Surrogate-model predictions

With ML-predicted HSE06, we obtain for C on In's site next to Li on In's site in bixbyite In2O3 (Ia-3) a binding energy (positive if they attract) (C_In(+1) + Li_In(-2) → C_In–Li_In(-1)) of 1.36 eV.

With surrogate HSE06, we obtain for interstitial C paired with a Ge-for-Al substitution (C_i–Ge_Al) in α-aluminum oxide a binding energy (positive if they attract) (Ge_Al(-1) + C_i(-2) → Ge_Al–C_i(-3)) of 0.64 eV.

Calculations on a Cd-for-Hf substitution paired with a Be-for-Hf substitution (Cd_Hf–Be_Hf) in m-hafnia with ML-predicted HSE06 yield a binding energy (positive if they attract) (Be_Hf(-2) + Cd_Hf(-2) → Be_Hf–Cd_Hf(-4)) of -0.45 eV.

With ML-estimated HSE06, we obtain for interstitial Fe paired with a Na-for-Si substitution (Fe_i–Na_Si) in α-quartz silica (P3_221) a binding energy (positive if they attract) (between neutral defects) of 5.98 eV.

Calculations on a S-for-O substitution paired with a Ga-for-Ge substitution (S_O–Ga_Ge) in α-quartz germania (P3_121) with ML-HSE06 yield a binding energy (positive if they attract) (Fermi level at the conduction band's bottom) of 0.41 eV.

With surrogate HSE06, we obtain for Zn on B's site next to interstitial Li in h-BN (P63/mmc) (remark: shallow levels aren't counted) a transition level below conduction band (+1/0) of 5.02 eV.

With ML-HSE06, we obtain for Cd on Ca's site next to S on F's site in CaF2 (Fm-3m) (remark: shallow levels aren't counted) a transition level above valence band (0/-1) of 4.43 eV.

Calculations on Te migration by the interstitial mechanism in BeO (P63mc) (wurtzite, charge 0) with ML-r2SCAN yield a migration barrier of 1.45 eV.